Machine-learning estimates, not calculations

formula  method  work of separation (WoS) [J/m²]
rhombohedral PdCoO₂(011̄2)/cubic TaIr₃(111) interface  ML-r2SCAN+rVV10  2.9
hexagonal Cr₂AlC(0001)/orthorhombic YGe₃(001) interface  ML-r2SCAN+rVV10  3.5